# ML estimates for real and hypothetical materials

1. In0.125Ga0.875As0.625Sb0.375–Al0.625Ga0.375As0.0625Sb0.9375 heterointerface on GaAs0.0625Sb0.9375(001): ML-HSE06 with spin–orbit coupling (remark: this method failed a lab check) Ev(In0.125Ga0.875As0.625Sb0.375) - Ev(Al0.625Ga0.375As0.0625Sb0.9375) 0.1 eV
2. InAs0.8125Sb0.1875/Al0.3125Ga0.6875Sb on InP(001): ML-HSE06 with spin–orbit coupling (remark: this method failed a lab check) Ev(InAs0.8125Sb0.1875) - Ev(Al0.3125Ga0.6875Sb) -0.3 eV
3. Al0.0625Ga0.9375Sb–In0.0625Al0.9375As heterointerface on Zn0.4375Mg0.5625Te(110): ML-HSE06 with spin–orbit coupling (remark: this method failed a lab check) Ev(Al0.0625Ga0.9375Sb) - Ev(In0.0625Al0.9375As) 0.8 eV
4. InAs0.8125P0.1875–aluminum antimonide heterointerface on InAs0.8125P0.1875(110): ML-HSE06 with spin–orbit coupling (remark: this method failed a lab check) Ev(InAs0.8125P0.1875) - Ev(AlSb) -0.4 eV
5. In0.1875Al0.8125N–aluminum nitride heterointerface on In0.25Al0.75N(0001): ML-HSE06 with spin–orbit coupling (remark: this method failed a lab check) Ev(In0.1875Al0.8125N) - Ev(AlN) 0.2 eV
6. Cd0.75Mg0.25Te–In0.8125Al0.1875Sb heterointerface on CdTe(110): ML-HSE06 with spin–orbit coupling (remark: this method failed a lab check) Ev(Cd0.75Mg0.25Te) - Ev(In0.8125Al0.1875Sb) -0.9 eV
7. In0.6875Al0.3125As0.1875P0.8125–Al0.6875Ga0.3125As heterointerface on In0.75Ga0.25As(001): ML-HSE06 with spin–orbit coupling (remark: this method failed a lab check) Ev(In0.6875Al0.3125As0.1875P0.8125) - Ev(Al0.6875Ga0.3125As) -0.2 eV
8. In0.625Ga0.375P–Al0.6875Ga0.3125As0.625P0.375 heterointerface on InP(001): ML-HSE06 with spin–orbit coupling (remark: this method failed a lab check) Ev(In0.625Ga0.375P) - Ev(Al0.6875Ga0.3125As0.625P0.375) 0.0 eV
9. In0.25Ga0.75As0.75Sb0.25–GaAs0.5Sb0.5 heterointerface on Al0.4375Ga0.5625Sb(001): ML-HSE06 with spin–orbit coupling (remark: this method failed a lab check) Ev(In0.25Ga0.75As0.75Sb0.25) - Ev(GaAs0.5Sb0.5) -0.1 eV
10. In0.5625Ga0.4375As0.8125Sb0.1875/In0.875Al0.125As0.1875P0.8125 on GaSb(110): ML-HSE06 with spin–orbit coupling (remark: this method failed a lab check) Ev(In0.5625Ga0.4375As0.8125Sb0.1875) - Ev(In0.875Al0.125As0.1875P0.8125) 0.5 eV
11. In0.375Ga0.625As0.8125Sb0.1875–In0.375Al0.1875Ga0.4375As heterointerface on InP(001): ML-HSE06 with spin–orbit coupling (remark: this method failed a lab check) Ev(In0.375Ga0.625As0.8125Sb0.1875) - Ev(In0.375Al0.1875Ga0.4375As) 0.3 eV
12. In0.625Ga0.375As0.75Sb0.25–In0.9375Ga0.0625P heterointerface on InP(001): ML-HSE06 with spin–orbit coupling (remark: this method failed a lab check) Ev(In0.625Ga0.375As0.75Sb0.25) - Ev(In0.9375Ga0.0625P) 0.8 eV
13. GaAs0.625P0.375–Al0.6875Ga0.3125As0.6875Sb0.3125 heterointerface on GaAs(001): ML-HSE06 with spin–orbit coupling (remark: this method failed a lab check) Ev(GaAs0.625P0.375) - Ev(Al0.6875Ga0.3125As0.6875Sb0.3125) -0.3 eV
14. GaAs0.25Sb0.75–Al0.5625Ga0.4375Sb heterointerface on InP(001): ML-HSE06 with spin–orbit coupling (remark: this method failed a lab check) Ev(GaAs0.25Sb0.75) - Ev(Al0.5625Ga0.4375Sb) 0.0 eV
15. Hg0.5Cd0.5Te–Zn0.4375Cd0.0625Mg0.5Te heterointerface on Zn0.375Cd0.625Te(001): ML-HSE06 with spin–orbit coupling (remark: this method failed a lab check) Ev(Hg0.5Cd0.5Te) - Ev(Zn0.4375Cd0.0625Mg0.5Te) 0.6 eV
16. AlAs0.3125Sb0.6875–In0.1875Al0.8125As0.8125Sb0.1875 heterointerface on In0.75Al0.25As(001): ML-HSE06 with spin–orbit coupling (remark: this method failed a lab check) Ev(AlAs0.3125Sb0.6875) - Ev(In0.1875Al0.8125As0.8125Sb0.1875) 0.2 eV